# Estimates from a network trained on simulations (not calculations)

We ran ML-DFT (r2SCAN) on Tl2SnTeO6 in P21/c and found that its below-gap reflectance is 0.15.

We ran ML-DFT (r2SCAN) on Ag8Zn3Cl5F9 in Pmn2_1 and found that its below-gap reflectance is 0.09.

We ran ML-hybrid DFT (HSE06) on Rb3NaW2O8 in P-3m1 and found that its below-gap reflectance is 0.055.

When Y3H30C10O14F3 in P-1 is calculated with ML-hybrid DFT (HSE06), the below-gap reflectance is 0.046.